Estimates for ideal, clean interfaces

| crystal | theory | interface separation energy [J m⁻²] |
|---|---|---|
| Ni3P(110)/Au(111) junction | ML-estimated r2SCAN+rVV10 | 2.17 |